Estimates, from a fitted model

Columns: ML-estimated fundamental gap [eV]; ML-estimated highest zone-center phonon frequency [meV]; ML-estimated volume per atom V₀ [Å³]
O₁₆Rb₂S₃W₃: 3.63, 146, 15.2
Bi₂O₉P₂Sr: 3.89, 132, 13.5
InS₃: 2.19, 56.1, 23
Sr3CO (Pm-3m): 1.15, 51.3, 23
Ba₂LaO₆Ta: 4.48, 96.6, 16.1
Ba₉F₅Fe₃S₁₂Xe: 1.64, 58.1, 25
BiOSTeY: 0.43, 60.2, 24
Ag₀.₉₄K₀.₀₆GaS₂: 2.67, 46.5, 22
Pd₀.₉₆Mn₀.₀₄Cl₂: 1.90, 45.1, 23
Sr3BAsS7: 2.66, 98.3, 23
Sc₀.₁₇Pr₀.₈₃PO₄: 6.84, 136, 12.6
Cl₃H₂O₉Rb: 7.87, 211, 14.6
La₀.₇₂Nd₀.₂₈H₃: 1.98, 190, 11.3
AgCsS₃Zr: 1.80, 42.5, 25
AsBiCa₁₈S₁₉Se₃: 2.53, 43.8, 24
Cs₃GeH₂NdS₆: 3.04, 150, 28